These calculated values have been blurred a little, so none is exact

Compound  Symmetry  Case  Functional  Remark  Result
zincblende zinc sulfide  F-43m  Al–Cl complex (Al_Zn–Cl_S)  approximate HSE06 hybrid DFT  the host may rearrange around Al_Zn–Cl_S(0)  E_bind (positive = bound) for neutral pair from neutral constituents 1.16 eV
monoclinic gallium oxide  -  C–C complex (C_O–C_O)  approximate HSE06 hybrid DFT  -  E_bind (positive = bound) for C_O′ + C_O^× ⇌ (C_O-C_O)′ 2.96 eV